# Machine-learning estimates for known or invented materials (not first-principles results)

Compound	Symmetry	Theory	Remark	Estimated band gap [eV]
Si₁₅H₂₀Se₂S₂	I4/mmm, tetragonal	ML-HSE06 hybrid DFT	-	3.23
Er2Ru2Sn	C2/c	ML-HSE06 hybrid DFT	4f levels left out	0.00